Neural-network predictions for possibly hypothetical materials (not first-principles results)

Task: estimate the ML-r2SCAN+rVV10 result for a-Y₂O₃-B₂O₃-SiO₂ (15.9 mol% B₂O₃ and 13.1 mol% SiO₂, balance Y₂O₃) (remark: a learned potential made the glass).
Answer: density 4.7 g/cm³

Task: estimate the ML-r2SCAN+rVV10 result for P4/mmm CuAu(101) on Fddd InOF(100) (remark: this method failed a lab check).
Answer: work of separation 1.1 J/m²

Task: estimate the ML-r2SCAN+rVV10 with HSE06 band edges result for the cubic MgAu (110)/tetragonal CdAs₂ (110) interface (remark: this method failed a lab check).
Answer: electron barrier 0.2 eV

Task: estimate the ML-r²SCAN result for a-B₀.₈₁Sc₀.₁₉O₁.₃₁N₀.₁₃ (remark: a learned potential made the glass).
Answer: estimated gap with tail states 3.7 eV

Task: estimate the ML-r²SCAN result for the (101̄2) surface plane of Ta₄Ti₃ (P6/mmm, No. 191).
Answer: work function 3.8 eV

Task: estimate the ML-r2SCAN+rVV10 result for Cu (001) in contact with Ni₂B (112) (remark: this method failed a lab check).
Answer: work of separation 3.7 J/m²

Q: What does ML-r2SCAN+rVV10 with HSE06 band edges give for interstitial Zn in Bi2S3 (Pnma) (in the growth that favours it most) (remark: further charges may be stable)?
A: The formation energy with Fermi level in mid gap is 0.1 eV.

Task: estimate the ML-r2SCAN+rVV10 with HSE06 band edges result for Pm-3m YAg(111) on Cmcm CaSO4(010) (remark: this method failed a lab check).
Answer: electron barrier 1.9 eV

Q: What does ML-r²SCAN give for O₂PbZr₂ (P6₃mc, No. 186)?
A: The formation energy is -2.2 eV per atom.

Q: What does ML-r²SCAN give for Pd₇Sc₄YZn₆ (P3̄m1, No. 164)?
A: The formation energy is -0.7 eV per atom.

Task: estimate the ML-r2SCAN+rVV10 result for Pm-3m YAg(110) on Cmcm Ta3N5(001) (remark: this method failed a lab check).
Answer: work of separation 3.0 J/m²

Task: estimate the ML-r²SCAN result for the (101̄7) surface plane of CsKO₇Se₂ (R3, No. 146).
Answer: ionization energy 7.2 eV

Task: estimate the ML-r2SCAN+rVV10 result for Ag₆AlGeSe₅ (R3̄m, No. 166).
Answer: shear modulus 15 GPa

Q: What does ML-r²SCAN give for ErGe₂Pt₃ (P6₃/mmc, No. 194) (remark: 4f levels left out)?
A: The estimated band gap is 0.0 eV.

Q: What does ML-r2SCAN with hybrid band edges give for amorphous Y0.7La0.3O1.09N0.27 on Si (remark: a learned potential made the glass; this method failed a lab check)?
A: The electron barrier is 1.2 eV.

Q: What does ML-r2SCAN+rVV10 give for P42/mnm MgF2(100) on P-4m2 HgCdTe2(100) [zincblende (110)] (remark: this method failed a lab check)?
A: The work of separation is 0.3 J/m².

Task: estimate the ML-r2SCAN+rVV10 result for 2L-PbLu₂Te₄ (remark: this method failed a lab check).
Answer: work of separation 0.30 J/m²

Q: What does ML-HSE give for NaSbH2I8 (C2/m)?
A: The estimated band gap is 1.2 eV.

Q: What does ML-r2SCAN+rVV10 give for BF₅K₂ (Cm, No. 8)?
A: The electron effective mass is 0.6 electron masses.

Task: estimate the ML-r2SCAN with hybrid band edges result for amorphous Al0.7Dy0.3O1.5 on 4H-SiC (remark: a learned potential made the glass; this method failed a lab check; 4f levels left out).
Answer: electron barrier 0.8 eV

Q: What does ML-r2SCAN+rVV10 with HSE06 band edges give for F-43m AlP(110) on I-42d CuAlS2(110)?
A: The valence offset (film less substrate) is 0.1 eV.

Task: estimate the ML-HSE result for Cl₈MnTi₃ (P3̄m1, No. 164).
Answer: estimated band gap 2.5 eV

Task: estimate the ML-r²SCAN result for CCr₂Pt₂ (P6₃/mmc, No. 194).
Answer: formation energy -0.1 eV per atom

Q: What does ML-evGW0 give for Zn3P2O8 (F-43m)?
A: The estimated band gap is 7.1 eV.